Predictions of a model fitted to DFT for materials that may not exist

crystal & symmetry & method & estimated band gap [eV] \\
\hline
Sr$_{3}$Ga$_{2}$SnGe & #44 & ML-HSE06 & 0.00 \\
La2Lu2Ti3O12 & Aea2 & ML-HSE06 & 4.25 \\